Approximate values: calculated results with some random noise added.

Our approximate r2SCAN+rVV10 with HSE06 band edges estimate of the n-type barrier height for Fm-3m NbN (100)/I23 Bi12GeO20 (100) (remark: this method failed a lab check: a barrier's change between two metals on one substrate) is 0.88 eV.
For the N_O-W_Hf associate in monoclinic ordered Hf0.5Zr0.5O2 (Pc, ordered alloy) (remark: some electrons of N_O–W_Hf(-4) may be the host's own; a level of N_O–W_Hf may be missing), we find the approximate HSE06 trap level E_t − E_v (-3/-4) to be 5.33 eV.
The predicted conduction band discontinuity ΔE_c (positive if higher in the second layer) for In0.5Al0.5As/In0.75Al0.25As0.75P0.25 on InP(110), using approximate HSE06+SOC, is -0.22 eV.
Evaluating the solute-vacancy binding energy (positive = attractive) for vacancy-mediated Zr diffusion on the Rh sublattice in cubic rhodium metal (Fm-3m, fcc) with approximate r²SCAN gives about 0.1 eV.
Checked the approximate r²SCAN complex binding energy ((F_i–H_i)^-2 from F_i^-1 + H_i^-1, energy released on pairing) for interstitial F next to interstitial H in monoclinic ZrO2 (P21/c) (remark: F_i–H_i can rearrange into a lower defect; F_i can rearrange into a lower defect) and got 0.07 eV.
Approximate HSE06 segregation energy from bulk InP for Cu as an interstitial at the interface of In0.5Ga0.5As on InP(001) (1.43×10¹⁴ per cm²): 0.02 eV.
Question: For the C-doped Mo Σ3(111) grain boundary (interstitial site 2, 2-fold supercell), what is the segregation energy normalized by the number of defects in approximate r2SCAN (Ansatz, on a learned potential's structure, mesh ang: 32)? Answer: about -2.2 eV.
What does approximate HSE06 give for the trap level E_t − E_v (+1/0) of the Ti_Si-V_C associate in 4H-silicon carbide (P63mc)? about 1.6 eV.
Estimated segregation energy from bulk Ge for Cu_i at the Ge/Si(110) heterointerface (areal density 0.8 × 10¹⁴ cm⁻²) (remark: another sort of site lies lower) (approximate r²SCAN): about -0.41 eV.
Approximate r2SCAN+rVV10 with HSE06 band edges valence band discontinuity ΔE_v (positive if higher in the film) for the C2/m MnPS3 (001)/Fd-3m C (100) heterojunction: 0.48 eV.
